Estimates for ideal, clean interfaces

| formula | theory | remark | work of separation [J/m²] |
|---|---|---|---|
| hexagonal Zr (0001)/delafossite CuCrO₂ (11-20) stack | ML-r²SCAN+rVV10 | this method failed a lab check: work of separation | 3.3 |
| tetragonal CoPt (001)/hexagonal V₂AlC (10-10) stack | ML-r²SCAN+rVV10 | - | 3.2 |
| monoclinic MgMoO₄ (110)/hexagonal BeO (10-10) stack | ML-r²SCAN+rVV10 | - | 0.7 |
| Pn-3m Ag2O(100) on P63mc GaN(10-10) | ML-r²SCAN+rVV10 | - | 1.9 |
| bcc Na (110)/tetragonal PrOBr (001) stack | ML-r²SCAN+rVV10 | this method failed a lab check: work of separation | 0.2 |
| marcasite-type CuSe₂ (010)/hexagonal GaN (10-10) stack | ML-r²SCAN+rVV10 | this method failed a lab check: work of separation | 1.1 |
| TiSi₂ (021) [Cmcm]/bcc Nb (110) stack | ML-r²SCAN+rVV10 | - | 3.9 |
| hexagonal Pt₂Ge (10-10)/cubic FeNi₃ (100) stack | ML-r²SCAN+rVV10 | - | 4.4 |
| Ti (0001) on a MgTiO₃ (10−14) (ilmenite type) substrate | ML-r²SCAN+rVV10 | this method failed a lab check: a work of adhesion's change between two substrates | 2.4 |
| Cd (0001) on a Ti₅Si₃ (10−10) (Mn5Si3 type) substrate | ML-r²SCAN+rVV10 | this method has passed no lab check, and failed one on pairs that react | 1.7 |
| Rh (001) on a BiOCl (001) (matlockite type) substrate | ML-r²SCAN+rVV10 | this method failed a lab check: a work of adhesion's change between two substrates | 0.8 |
| hexagonal SrPd₅ (10-10)/cubic GaN (110) stack | ML-r²SCAN+rVV10 | this method failed a lab check: work of separation | 2.1 |